Estimated by a model fitted to DFT

[estimated HSE06] alpha-quartz SiO2 (space group P3221), H_i defect immediately neighbouring an extra Cu atom between lattice sites: pair binding energy (Cu_i(+1) + H_i(+1) → Cu_i–H_i(+2)) = -1.08 eV
[ML-estimated HSE06] bixbyite In2O3 (space group Ia-3), N on the O sublattice and Fe at a site normally held by In on neighbouring sites: binding energy (positive if they attract) (Fe_In(0) + N_O(+4) → Fe_In–N_O(+4)) = 0.87 eV
[ML-estimated HSE06] bixbyite Y2O3, complex of Cd at an Y site and a Sc atom occupying an Y site: complex binding energy for total charge 0 = 0.24 eV
[estimated HSE06] cubic BN, complex of a N vacancy and a K_i interstitial: binding energy (positive if they attract) (v_N(0) + K_i(+1) → v_N–K_i(+1)) = 1.78 eV
[ML-estimated HSE06] CuAu-I ordered InGaAs2 (space group P-4m2), nearest-neighbour configuration of one Ba atom in place of a host Ga atom and an empty In lattice site, an ordered alloy: charge-neutral pair binding energy = 1.75 eV
[estimated HSE06] 4H-SiC, S_C-Co_i complex: reaction energy gain for S_C(+1) + Co_i(0) → S_C–Co_i(+1) = 0.99 eV
[ML-estimated HSE06] zinc-blende GaAs, complex of substitutional Cu on the Ga site and one Ca atom in place of a host Ga atom at nearest-neighbour separation: reaction energy gain for Ca_Ga(-1) + Cu_Ga(0) + h⁺ → Ca_Ga–Cu_Ga(0) = 0.26 eV
[ML-HSE06] HfO2 (space group Pca21), vacancy on the O sublattice as a nearest neighbour of substitutional N on the O site: pair binding energy for a Fermi level at the host's own trapped hole's level = -1.16 eV
[ML-predicted HSE06] wurtzite ZnO, nearest-neighbour configuration of P on the Zn sublattice and substitutional Al on the Zn site: charge-neutral pair binding energy = -0.45 eV
[surrogate HSE06] β-Si3N4, single P atom replacing N and Ag substituting for Si on neighbouring sites: Fermi-level-dependent binding energy at the valence band's top = 5.22 eV
[surrogate HSE06] HfSiO4 (space group I41/amd), interstitial Cl next to interstitial F: binding energy of the complex formed via Cl_i(-1) + F_i(-1) → Cl_i–F_i(-2) = 0.33 eV
[ML-HSE06] θ-Al2O3, F_i defect next to the Li_Al substitutional defect: binding energy for all-neutral constituents = 1.54 eV
[ML-estimated HSE06] monoclinic Ga2O3, Nb at a site normally held by Ga in the first coordination shell of substitutional Ge on the Ga site: reaction energy gain for Ge_Ga(+1) + Nb_Ga(+1) → Ge_Ga–Nb_Ga(+2) = -0.31 eV
[ML-predicted HSE06] wurtzite GaN, complex of As in place of one N atom and an extra, interstitial C atom: binding energy of the complex formed via As_N(0) + C_i(-1) → As_N–C_i(-1) = 0.3 eV
[ML-predicted HSE06] HfZrO4 (space group Pc), complex of yttrium in place of one zirconium atom and interstitial lithium, an ordered alloy: binding energy of the +1 complex = 0.1 eV
[estimated HSE06] bulk 2H-WS2, C substituting for S next to La replacing a W atom: association energy for C_S(0) + La_W(0) → C_S–La_W(0) = 1.18 eV
[ML-HSE06] wurtzite AlN, gallium at a nitrogen site paired with substitutional zinc on the aluminum sublattice: binding energy (positive if they attract) (between neutral defects) = 2.76 eV
[ML-predicted HSE06] rutile SnO2, single Cl atom replacing O immediately neighbouring the Si_Sn substitutional defect: Fermi-level-dependent binding energy at the conduction band's bottom = 0.57 eV
[ML-predicted HSE06] c-Si, complex of the Mn interstitial and an extra H atom between lattice sites at nearest-neighbour separation: fixed-charge binding energy (q = +1) = 1.93 eV
[ML-predicted HSE06] CaF2 (space group Fm-3m), extra Mn atom between lattice sites in the first coordination shell of substitutional Ga on the Ca site: binding energy (positive if they attract) (Ga_Ca(0) + Mn_i(0) → Ga_Ca–Mn_i(0)) = 1.71 eV
[surrogate HSE06] 2H-WSe2, chlorine at a selenium site next to hafnium substituting for tungsten: reaction energy gain for Cl_Se(+1) + Hf_W(-1) → Cl_Se–Hf_W(0) = 1.03 eV
[surrogate HSE06] sinoite (Si2N2O), 1NN complex of Ta substituting for Si with one In atom in place of a host Si atom: binding energy evaluated at the conduction band's bottom = -0.35 eV
[ML-predicted HSE06] zinc-blende AlAs, fluorine on the arsenic site next to tellurium in place of one arsenic atom: binding energy (positive if they attract) (F_As(+2) + Te_As(+1) → F_As–Te_As(+3)) = -0.41 eV
[ML-HSE06] alpha-SnO, Ga at a Sn site paired with P on the O site: equilibrium binding energy at the conduction band's bottom = 0 eV
[ML-predicted HSE06] bulk 2H-MoS2, Fe_Mo-W_Mo pair: complex binding energy with E_F at the valence band's top = -0.16 eV
[ML-HSE06] wurtzite BeO (space group P63mc), boron in place of one beryllium atom next to an iron interstitial: binding energy associated with B_Be(+1) + Fe_i(+3) → B_Be–Fe_i(+4) = -1.66 eV
[ML-estimated HSE06] monoclinic ZrO2, first-neighbour pair formed by substitutional B on the Zr site and one Si atom in place of a host Zr atom: binding energy for B_Zr(0) + Si_Zr(+1) → B_Zr–Si_Zr(+1) = 1.06 eV
[estimated HSE06] C-type Sc2O3, nearest-neighbour configuration of a vacancy left by a missing Sc atom and I on the O sublattice: binding energy (positive if they attract) (Fermi level at mid-gap) = 2.89 eV
[estimated HSE06] zinc-blende SiGe, first-neighbour pair formed by the Sn-on-Ge substitution and a vacancy left by a missing Ge atom, an ordered alloy: binding energy (positive if they attract) (Sn_Ge(0) + v_Ge(-1) → Sn_Ge–v_Ge(-1)) = 0.44 eV
[ML-HSE06] anatase TiO2, C_Ti-K_i complex: binding energy, neutral complex from neutral partners = 0.6 eV
[ML-predicted HSE06] tetragonal SrTiO3, complex of the Sr monovacancy and one W atom in place of a host Ti atom at nearest-neighbour separation: defect-pair binding energy for W_Ti(+2) + v_Sr(0) → W_Ti–v_Sr(+2) = 0.08 eV
[surrogate HSE06] cuprite Cu2O, C substituting for Cu paired with a Fe_i interstitial: reaction energy gain for C_Cu(0) + Fe_i(+1) → C_Cu–Fe_i(+1) = 1.98 eV